Within ML-DFT-r2SCAN, WRu4 (space group Cm) is found to have a max. plasma freq. of 5.98 eV.

Ta4Ni3Pd (space group P4/mmm) was studied in ML-DFT-r2SCAN, where its max. plasma freq. equals 6.04 eV.